Estimated by a model fitted to DFT

estimated r2SCAN+rVV10 run on film of trigonal BaMg₂As₂ (0001) on cubic carbon (111) finished: work of separation W_sep = 1.52 J/m²